Within ML-HSE06 + spin-orbit coupling, the AlAs1−xPx (x = 0.125)–Hg0.5Zn0.5S0.625Se0.375 heterointerface grown on GaAs(001) is found to have an estimated Eg(Hg0.5Zn0.5S0.625Se0.375) of 1.22 eV.
Within ML-HSE06 + spin-orbit coupling, the InxGa1−xAs (x = 0.25)–zinc selenide heterointerface grown on Si0.875Sn0.125(001) is found to have an estimated Eg(ZnSe) of 2.24 eV.
Al0.8125Ga0.1875P/In0.1875Ga0.8125As on GaAs(110) was studied in ML-HSE06 + spin-orbit coupling, where its estimated Eg(In0.1875Ga0.8125As) equals 1.04 eV.
the InxAl1−xAs (x = 0.8125)–InxGa1−xP (x = 0.5625) heterointerface grown on GaSb(110) was studied in ML-HSE06 + spin-orbit coupling, where its estimated Eg(In0.5625Ga0.4375P) equals 0.498 eV.
Within ML-HSE06 + spin-orbit coupling, the In0.375Al0.4375Ga0.1875As–MgS1−xSex (x = 0.5) heterointerface grown on Al0.25Ga0.75P(001) is found to have an estimated Eg(MgS0.5Se0.5) of 3.19 eV.
the InxAl1−xAs (x = 0.6875)–In0.9375Al0.0625As0.75P0.25 heterointerface grown on GaP0.1875Sb0.8125(110) was studied in ML-HSE06 + spin-orbit coupling, where its estimated Eg(In0.9375Al0.0625As0.75P0.25) equals 0.68 eV.
Within ML-HSE06 + spin-orbit coupling, the AlxGa1−xAs (x = 0.75)–GaAs1−xPx (x = 0.6875) heterointerface grown on GaAs(001) is found to have an estimated Eg(GaAs0.3125P0.6875) of 1.66 eV.
Within ML-HSE06 + spin-orbit coupling, the gallium arsenide–Al0.5625Ga0.4375P0.3125Sb0.6875 heterointerface grown on GaAs(110) is found to have an estimated Eg(Al0.5625Ga0.4375P0.3125Sb0.6875) of 0.80 eV.
the indium arsenide–InxAl1−xAs (x = 0.6875) heterointerface grown on InAs(110) was studied in ML-HSE06 + spin-orbit coupling, where its estimated Eg(In0.6875Al0.3125As) equals 0.68 eV.
the aluminum antimonide–In0.375Al0.1875Ga0.4375Sb heterointerface grown on Al0.1875Ga0.8125Sb(001) was studied in ML-HSE06 + spin-orbit coupling, where its estimated Eg(In0.375Al0.1875Ga0.4375Sb) equals 0.630 eV.
Within ML-HSE06 + spin-orbit coupling, the ZnS1−xTex (x = 0.4375)–indium phosphide heterointerface grown on Al0.8125Ga0.1875As(001) is found to have an estimated Eg(InP) of 1.42 eV.
the In0.875Ga0.125As0.125P0.875–gallium antimonide heterointerface grown on GaAs(001) was studied in ML-HSE06 + spin-orbit coupling, where its estimated Eg(GaSb) equals 0.535 eV.